Estimates for ideal, clean interfaces

crystal & theory & remark & ideal work of separation [J/m^2] \\
\hline
BiFeO3(11-20) (R3c)/Bi2TeO5(100) (Aem2) & surrogate r2SCAN+rVV10 & - & 0.75 \\
YSi(010) (Cmcm)/Li2O(111) (Fm-3m) & surrogate r2SCAN+rVV10 & this method failed a lab check: work of separation & 0.69 \\
Pd7Se4(100) (P21212)/CoSn2(101) (I4/mcm) & surrogate r2SCAN+rVV10 & - & 2.07 \\
AgAlS2(101) (I-42d)/KAuO2(010) (Pmmm) & surrogate r2SCAN+rVV10 & - & 0.36 \\
BaBiO3(010) (C2/m)/Ag2SeO4(011) (Fddd) & surrogate r2SCAN+rVV10 & - & 0.97 \\
Ti5Al2C3(0001) (R-3m)/CuTe(001) (Pmmn) & surrogate r2SCAN+rVV10 & - & 2.47 \\
MoO2(010) (P21/c)/ThN(111) (Fm-3m) & surrogate r2SCAN+rVV10 & - & 3.57 \\
Fm-3m Al(111) on Pbam Ca2SnO4(010) & surrogate r2SCAN+rVV10 & this method failed a lab check: work of separation & 2.17 \\
Bi2Al4O9(100) (Pbam)/SrSnO3(001) (Pnma) & surrogate r2SCAN+rVV10 & - & 0.76 \\
TaN(11-20) (P-62m)/Pt(100) (Fm-3m) & surrogate r2SCAN+rVV10 & - & 2.64 \\
I4/mmm Sr4As2O(001) on Fm-3m KCl(100) & surrogate r2SCAN+rVV10 & - & 0.34 \\
Pm-3m SrTiO3(110) on Cmc21 Bi2SiO5(110) & surrogate r2SCAN+rVV10 & - & 1.16 \\
PtSi(100) (Pnma)/Na(110) (Im-3m) & surrogate r2SCAN+rVV10 & - & 1.64 \\
Pbcn FeAl3Si2(110) on P-3m1 CaCd2Sb2(0001) & surrogate r2SCAN+rVV10 & this method failed a lab check: work of separation & 1.27 \\
P63/mmc Zr(10-11) on P4/mbm V3B2(110) & surrogate r2SCAN+rVV10 & - & 4.94 \\
TbTe(100) (Fm-3m)/LaPt2(100) (Fd-3m) & surrogate r2SCAN+rVV10 & - & 1.57 \\